Surrogate-model predictions

R-3m Ba2NF(10-14) grown on I4/mmm Sr2ZnN2(001) by ML-estimated r²SCAN+rVV10 => work of separation 1.2 J/m2
Pbcn W2C(101) on P4/mmm NbRu(101) by ML-estimated r²SCAN+rVV10 => work of separation 5 J/m2
I4/mmm Hf3Te2(001) grown on Pbca HfO2(001) by ML-estimated r²SCAN+rVV10 (remark: this method failed a lab check: work of separation) => work of separation 0.4 J/m2
Pm-3m SmRh(110) grown on P6/mmm SrPd5(0001) by ML-estimated r²SCAN+rVV10 => work of separation 3.6 J/m2
Cu3Au(111) coating on B-terminated HfB2(0001) by ML-estimated r²SCAN+rVV10 (remark: this method has passed no lab check, and failed one on pairs that react) => work of separation 3.6 J/m2
Fm-3m PaAs(100) grown on R-3m PdCoO2(01-12) by ML-estimated r²SCAN+rVV10 => work of separation 2.7 J/m2
Pm-3m YB6(111) on Fd-3m MgRh2O4(111) by ML-estimated r²SCAN+rVV10 (remark: this method failed a lab check: work of separation) => work of separation 2.6 J/m2
Pd(001) on PtSi(011) (MnP structure) by ML-estimated r²SCAN+rVV10 (remark: this method has passed no lab check, and failed one on pairs that react) => work of separation 3.9 J/m2
Pm-3m BaNbO3(100) grown on R-3m CuAlO2(01-12) by ML-estimated r²SCAN+rVV10 (remark: this method failed a lab check: work of separation) => work of separation 1.6 J/m2
Fm-3m YB12(100) grown on Fdd2 Ag2O3(010) by ML-estimated r²SCAN+rVV10 (remark: this method failed a lab check: work of separation) => work of separation 7.3 J/m2
P63/m Nb3S4(10-10) on Pm-3m NdCd(110) by ML-estimated r²SCAN+rVV10 => work of separation 1.9 J/m2
R-3m Y2C(0001) grown on P6_3/mmc Tm(0001) by ML-estimated r²SCAN+rVV10 => work of separation 2.2 J/m2
P6_3/mmc V2AlC(0001) grown on Pnma ZrPtGe(100) by ML-estimated r²SCAN+rVV10 => work of separation 4 J/m2
Fdd2 PtF4(110) grown on I4_1/a SrZnF4(101) by ML-estimated r²SCAN+rVV10 => work of separation 1.2 J/m2
Pm-3m NdHg(111) grown on Fd-3m Pd13Te3(111) by ML-estimated r²SCAN+rVV10 => work of separation 3.5 J/m2
P6_3/mmc Ru(10-10) grown on I4/mmm NbPd3(101) by ML-estimated r²SCAN+rVV10 => work of separation 5.9 J/m2